Hf$_{8}$Zn$_{6}$InCo in Fmmm / ML-r2SCAN / interband imaginary permittivity ε″ at 0.5 eV: 53
VNi2Pt in I4/mmm / ML-r2SCAN / interband imaginary permittivity ε″ at 0.5 eV: 49
Ca$_{5}$Au$_{2}$In in I4/mcm / ML-r2SCAN / interband imaginary permittivity ε″ at 0.5 eV: 67
Mn$_{2}$CrGa in P4$_{2}$/n / ML-r2SCAN / interband imaginary permittivity ε″ at 0.5 eV: 42.9